ML estimates (not first-principles results)

Within ML-r2SCAN+rVV10, CsKTl2Cl8 (P2221) is found to have a hole mass of 8 m_e.

SrBaZn (P42/nmc) was studied in ML-DFT (r2SCAN), where its shear modulus equals 11 GPa.

Cu2MgSnS4 (P-42m) was studied in ML-r2SCAN+rVV10 (remark: without LO-TO splitting), where its top optical phonon equals 375 cm⁻¹.

glassy Zn0.95Si0.05Ox was studied in ML-DFT (r2SCAN) (remark: a learned potential made the glass), where its static dielectric constant equals 12.

Within ML-r2SCAN+U, the Mg_Mn + Mn_Mg antisite pair in Mg1 Mn1 O12 V4 (No. 5) (charge: 0) is found to have an energy to exchange two nearby atoms of 0.0 eV.

Within ML-r2SCAN+rVV10, amorphous Ti64Zr27Mo5Fe4 oxide (remark: a learned potential made the glass) is found to have a density of 4.6 g/cm³.

Within ML-DFT (r2SCAN), MoOs3 (P63/mmc) is found to have a predicted band gap of 0.0 eV.

Within ML-DFT (r2SCAN), Ag2 Pr1 Se4 Sn1 (No. 47) is found to have a shear modulus of 24 GPa.

melt-quenched amorphous Fe0.79Si0.16B0.05 was studied in ML-DFT (r2SCAN) (remark: a learned potential made the glass; the modulus is about 15% above a fully relaxed glass's), where its Young's modulus equals 156 GPa.

Within ML-r2SCAN+rVV10, bismuth(0001) on Sr-terminated strontium hafnate (010) (remark: this method failed a lab check) is found to have a work of separation of 0.4 J/m².

The (201) facet of Ca3 La1 S4 (No. 65) was studied in an ML model of the study of adsorption in HSE06+D4 (starting from r2SCAN's structures), where its adsorption energy of H by HSE06+D4 equals 0.3 eV.

Within ML-DFT (r2SCAN), a dilute Cu solute in Ti (P63/mmc) is found to have a heat of solution from its element of 0.4 eV.

Within ML-DFT (r2SCAN), Ba3 C6 K8 Na2 O23 Sc2 (No. 63) (temp. 300 K) is found to have an isotopically pure lattice thermal conductivity of 1.0 W/(m K).

Nb3 Pd2 Ti3 (No. 155) was studied in ML-DFT (r2SCAN), where its bulk modulus equals 170 GPa.

glassy silicon lanthanum oxynitride (Si0.73La0.27O1.499N0.244) was studied in ML-r2SCAN+rVV10 (remark: a learned potential made the glass), where its Young's modulus equals 84 GPa.

Al3 Ca1 Zn2 (No. 12) was studied in ML-DFT (r2SCAN), where its plasma frequency equals 4.6 eV.